# Output of a DFT surrogate for materials that may not exist

## SrNb2Ir2 (space group I4/mmm, No. 139)
ML-DFT-r2SCAN results
plasma energy ħω_p: 3.76 eV

## La6FeTe2 (space group P-62m)
ML-r²SCAN+rVV10 results
plasma energy ħω_p: 1.71 eV

## Rh4VFe3 (space group P4/mmm)
ML-DFT-r2SCAN results
plasma energy ħω_p: 3.72 eV

## MnSPdZn (space group F-43m)
ML-DFT-r2SCAN results
plasma energy ħω_p: 4.25 eV

## Nb3Be3Ga2 (space group Cmcm)
ML-DFT-r2SCAN results
plasma energy ħω_p: 3.28 eV

## SnW2Pt9 (space group R-3m)
ML-DFT-r2SCAN results
plasma energy ħω_p: 2.98 eV

## WMo3Si4 (space group Amm2, No. 38)
ML-DFT-r2SCAN results
plasma energy ħω_p: 3.39 eV

## Ti2Zn3In2Cu (space group P4/mmm, No. 123)
ML-DFT-r2SCAN results
plasma energy ħω_p: 3.84 eV

## CrCu3Pd2Pt10 (space group Fmm2, No. 42)
ML-DFT-r2SCAN results
plasma energy ħω_p: 3.75 eV

## Y6C3N2 (space group C2/m, No. 12)
ML-DFT-r2SCAN results
plasma energy ħω_p: 0.93 eV

## ScZr2TaC4 (space group P2/m, No. 10)
ML-DFT-r2SCAN results
plasma energy ħω_p: 3.44 eV

## Fe2Rh4ZnAl (space group P4/mmm, No. 123)
ML-DFT-r2SCAN results
plasma energy ħω_p: 4.57 eV

## La5Pb2Bi2 (space group Cmce, No. 64)
ML-DFT-r2SCAN results
plasma energy ħω_p: 1.31 eV

## Ta2HfMn3 (space group P-1, No. 2)
ML-DFT-r2SCAN results
plasma energy ħω_p: 2.68 eV

## Gd2Cu4InTi3 (space group P-4m2, No. 115)
ML-DFT-r2SCAN results
plasma energy ħω_p: 2.61 eV

## ScIrGa (space group Pnma, No. 62)
ML-DFT-r2SCAN results
plasma energy ħω_p: 3.82 eV